Crystal & Space group & System & Functional & Remark & Result \\
\hline
Zr5Ti43Ga5O23 & P3m1 & - & ML-r2SCAN & - & plasma frequency 1.83 eV \\
cubic CdF2(111)/trigonal Pr2O3(0001) stack & - & - & ML-r2SCAN+rVV10 with HSE06 band edges & 4f levels left out & valence offset (film less substrate) -2.52 eV \\
orthorhombic NiSi(001)/orthorhombic Ca3AsN(110) stack & - & - & ML-r2SCAN+rVV10 & this method failed a lab check & work of separation 1.89 J/m² \\
Mo2InTaScO12 & P212121 & - & ML-r2SCAN+rVV10 & - & energy of formation -2.44 eV per atom \\
a-Ta0.8Zr0.2O2.4/1L MoTe2 insulator-semiconductor interface & - & - & ML-r2SCAN with hybrid band edges & a learned potential made the glass; this method failed a lab check & electron barrier 0.58 eV \\
K(110) on Al2SiO5(101) (andalusite structure) & - & - & ML-r2SCAN+rVV10 with HSE06 band edges & - & electron barrier 1.44 eV \\
a-Si0.9Dy0.1O1.95/GaN insulator-semiconductor interface & - & - & ML-r2SCAN with hybrid band edges & a learned potential made the glass; this method failed a lab check; 4f levels left out & electron barrier 3.78 eV \\
Ge36As13Te29Se22 glass & - & - & ML-r2SCAN & a learned potential made the glass & static dielectric constant 18.9 \\
silver containing dissolved tin at 900 kelvin & - & - & ML-r2SCAN & - & free energy of segregation to grain boundaries -0.13 eV \\
SrBe2As2O8 & P21/c & - & ML-r2SCAN & - & hole mass 12.0 m_e \\
Ga10Be7Zr2Hf3 & P-4m2 & (001) slab & ML-r2SCAN & - & work function 4.39 eV \\
Cu2S5 bilayer & - & - & ML-r2SCAN+rVV10 & this method failed a lab check & work of separation 0.432 J/m² \\
Nb3Si4Ru9Pt2 & P-3m1 & - & ML-r2SCAN & - & shear modulus 116 GPa \\
Ca4HgTe5S3 & C2/m & - & ML-r2SCAN+rVV10 & - & estimated band gap 0.30 eV \\
junction between YInO3 and PbTiO3, (001) orientation, at the in-plane lattice constant of BaTiO3 & - & - & an ML model of a dielectric-dependent hybrid + spin-orbit coupling & this method failed a lab check & electron barrier from the first layer into the second -1.49 eV \\
GaAg3SrSe4 & C2/c & (011) slab & ML-r2SCAN+rVV10 & - & surface energy 0.49 J/m² \\